an ML model of a dielectric-dependent hybrid + spin-orbit coupling predicts that the β-Ga2O3/β-(AlxGa1−x)2O3 (x = 0.75) heterojunction on a (010) β-Ga2O3 substrate (remark: this method failed a lab check) has a hole barrier from the first layer into the second of 0.13 eV. an ML model of a dielectric-dependent hybrid + spin-orbit coupling predicts that the BaxCa1−xTiO3 (x = 0.5)/CaSnO3 heterojunction on a (001) Ca0.5Pb0.5Zr0.75Ti0.25O3 substrate (remark: this method failed a lab check) has a hole barrier from the first layer into the second of 1.03 eV. an ML model of a dielectric-dependent hybrid + spin-orbit coupling gives the SrxCa1−xSnO3 (x = 0.5)/SrSnO3 heterojunction on a (001) LaSc0.25In0.75O3 substrate (remark: this method failed a lab check) a hole barrier from the first layer into the second of -0.04 eV. an ML model of a dielectric-dependent hybrid + spin-orbit coupling gives the KTaxSb1−xO3 (x = 0.75)/YScO3 heterojunction on a (001) La0.5Bi0.5Al0.5Sc0.5O3 substrate (remark: this method failed a lab check) a hole barrier from the first layer into the second of -0.43 eV. an ML model of a dielectric-dependent hybrid + spin-orbit coupling gives the PbZrxHf1−xO3 (x = 0.5)/YLuO3 heterojunction on a (001) PrScO3 substrate (remark: this method failed a lab check) a hole barrier from the first layer into the second of 0.23 eV. an ML model of a dielectric-dependent hybrid + spin-orbit coupling predicts that BaZr0.25Ti0.75O3/Ca0.5Pb0.5SnO3 on SrTiO3(001) (remark: this method failed a lab check) has a hole barrier from the first layer into the second of -0.87 eV. an ML model of a dielectric-dependent hybrid + spin-orbit coupling predicts that the LaAlxSc1−xO3 (x = 0.75)/AgSbO3 heterojunction on a (001) LSAT substrate (remark: this method failed a lab check) has a hole barrier from the first layer into the second of -0.67 eV. an ML model of a dielectric-dependent hybrid + spin-orbit coupling predicts that the NaTaxSb1−xO3 (x = 0.25)/PbTixGe1−xO3 (x = 0.25) heterojunction on a (001) SrTiO3 substrate (remark: this method failed a lab check) has a hole barrier from the first layer into the second of -1.71 eV. an ML model of a dielectric-dependent hybrid + spin-orbit coupling predicts that the BaxPb1−xZrO3 (x = 0.5)/Ba0.5Sr0.5Sn0.75Ge0.25O3 heterojunction on a (001) Ba0.5Pb0.5Hf0.75Ge0.25O3 substrate (remark: this method failed a lab check) has a hole barrier from the first layer into the second of 0.95 eV. an ML model of a dielectric-dependent hybrid + spin-orbit coupling predicts that the La0.5Bi0.5Ga0.5Sc0.5O3/PbTiO3 heterojunction on a (001) BaHf0.75Sn0.25O3 substrate (remark: this method failed a lab check) has a hole barrier from the first layer into the second of -0.41 eV. an ML model of a dielectric-dependent hybrid + spin-orbit coupling predicts that the BaTiO3/LaScO3 heterojunction on a (001) SrTiO3 substrate (remark: this method failed a lab check) has a hole barrier from the first layer into the second of 0.22 eV. an ML model of a dielectric-dependent hybrid + spin-orbit coupling gives the β-Al0.5In0.25Ga1.25O3/β-AlGaO3 heterojunction on a (010) β-AlIn0.5Ga0.5O3 substrate (remark: this method failed a lab check) a hole barrier from the first layer into the second of 0.10 eV.